crystal; symmetry; method; mh* (ab plane) [m_0]
Cu3LuS3; R-3; ML-DFT (r2SCAN); 0.62
Bi4GeO7; P-3m1; ML-r2SCAN+rVV10; 1.24
RbKB8O12F2; P321; ML-DFT (r2SCAN); 9.4
ReCsNaF6; P-31c; ML-DFT (r2SCAN); 39
CaGe2GaO6; R3; ML-DFT (r2SCAN); 3.02
La3HgAlS7; P63; ML-DFT (r2SCAN); 1.69
ordered TlBr0.2Cl0.8; P-31m; ML-DFT (r2SCAN); 0.63
GaCaSiH; P3m1; ML-DFT (r2SCAN); 0.278
RaGeO3; P63mc; ML-DFT (r2SCAN); 5.0
Mn2ZnRb3F9; P-3m1; ML-r2SCAN+U; 17.4
NiBiAgF6; P42nm; ML-DFT (r2SCAN); 12.2
AgCd2AlS4; I-42m; ML-r2SCAN+rVV10; 1.44